- non-crystalline Sn0.35Se0.34P0.18Ge0.13: ML-r²SCAN with HSE06's shift (remark: a learned potential made the glass; this method failed a lab check) predicted Tauc gap 0.57 eV
- non-crystalline HfZrSiOx (Hf:Zr:Si = 80:11:9): ML-r²SCAN with HSE06's shift (remark: a learned potential made the glass; this method failed a lab check) predicted Tauc gap 5.45 eV